zinc-blende AgI(110) on a SiO$_{2}$(001) [P4$_{1}$2$_{1}$2] substrate / ML-r²SCAN+rVV10 with HSE06 band edges / valence band offset E$_{v}$(AgI) − E$_{v}$(SiO$_{2}$) 3.2 eV
monoclinic HfSe$_{3}$(001) on a cubic BaSnO$_{3}$(100) substrate / ML-r²SCAN+rVV10 with HSE06 band edges / valence band offset E$_{v}$(HfSe$_{3}$) − E$_{v}$(BaSnO$_{3}$) 0.6 eV
cubic CaTe(100) on a tetragonal BaTiO$_{3}$(110) substrate / ML-r²SCAN+rVV10 with HSE06 band edges / valence band offset E$_{v}$(CaTe) − E$_{v}$(BaTiO$_{3}$) 2.9 eV
trigonal La$_{2}$O$_{3}$(0001) on a B1 MgO(100) substrate / ML-r²SCAN+rVV10 with HSE06 band edges / valence band offset E$_{v}$(La$_{2}$O$_{3}$) − E$_{v}$(MgO) 0.0 eV
spinel ZnRh$_{2}$O$_{4}$(111) on a monoclinic Te$_{2}$O$_{5}$(100) substrate / ML-r²SCAN+rVV10 with HSE06 band edges / valence band offset E$_{v}$(ZnRh$_{2}$O$_{4}$) − E$_{v}$(Te$_{2}$O$_{5}$) 1.0 eV
tetragonal CuGaS$_{2}$(110) on a rhombohedral IrF$_{3}$(10-14) substrate / ML-r²SCAN+rVV10 with HSE06 band edges / valence band offset E$_{v}$(CuGaS$_{2}$) − E$_{v}$(IrF$_{3}$) 0.1 eV
rhombohedral Bi$_{2}$Te$_{2}$S(0001) on a cubic CaTe(100) substrate / ML-r²SCAN+rVV10 with HSE06 band edges / valence band offset E$_{v}$(Bi$_{2}$Te$_{2}$S) − E$_{v}$(CaTe) -0.6 eV
tetragonal BaSrTi$_{2}$O$_{6}$(110) [perovskite (100)] on a tetragonal CdSnP$_{2}$(100) substrate / ML-r²SCAN+rVV10 with HSE06 band edges / valence band offset E$_{v}$(BaSrTi$_{2}$O$_{6}$) − E$_{v}$(CdSnP$_{2}$) -2.0 eV
tetragonal Sr$_{2}$TiO$_{4}$(001) on an α-NaFeO2-type KBiS$_{2}$(10-14) substrate / ML-r²SCAN+rVV10 with HSE06 band edges / valence band offset E$_{v}$(Sr$_{2}$TiO$_{4}$) − E$_{v}$(KBiS$_{2}$) -1.1 eV
hexagonal K$_{3}$P(10-10) on a tetragonal SrCu$_{2}$O$_{2}$(100) substrate / ML-r²SCAN+rVV10 with HSE06 band edges / valence band offset E$_{v}$(K$_{3}$P) − E$_{v}$(SrCu$_{2}$O$_{2}$) 1.1 eV
Pc Ag2ZnSiS4(010) on Pm-3m PbTiO3(100) / ML-r²SCAN+rVV10 with HSE06 band edges / valence band offset E$_{v}$(Ag$_{2}$ZnSiS$_{4}$) − E$_{v}$(PbTiO$_{3}$) 0.6 eV
P4/nmm LaCuOS(001) on P63mc ZnO(11-20) / ML-r²SCAN+rVV10 with HSE06 band edges / valence band offset E$_{v}$(LaCuOS) − E$_{v}$(ZnO) 1.5 eV
orthorhombic CsCuO(100) on a trigonal SnS$_{2}$(0001) substrate / ML-r²SCAN+rVV10 with HSE06 band edges / valence band offset E$_{v}$(CsCuO) − E$_{v}$(SnS$_{2}$) 1.6 eV
P42/nmc Zn3P2(001) on I-4 ZnIn2Se4(100) / ML-r²SCAN+rVV10 with HSE06 band edges / valence band offset E$_{v}$(Zn$_{3}$P$_{2}$) − E$_{v}$(ZnIn$_{2}$Se$_{4}$) 1.3 eV
Pm-3m Ca3BiN(100) on Cm AlGa3N4(010) [wurtzite (11-20)], fit 2 / ML-r²SCAN+rVV10 with HSE06 band edges / valence band offset E$_{v}$(Ca$_{3}$BiN) − E$_{v}$(AlGa$_{3}$N$_{4}$) 2.8 eV
hexagonal MgTe(11-20) on an orthorhombic Cs$_{2}$Se$_{3}$(010) substrate / ML-r²SCAN+rVV10 with HSE06 band edges / valence band offset E$_{v}$(MgTe) − E$_{v}$(Cs$_{2}$Se$_{3}$) -0.6 eV